Output of a DFT surrogate (not simulated directly)

According to ML-r²SCAN+rVV10, Cu2SrCl6 [P-31m, trigonal] has a hole eff. mass (ab plane) of 8.4 m0.
According to ML-r2SCAN, WCo2Ir [Cmcm, orthorhombic] has a Debye temperature θD of 431 K.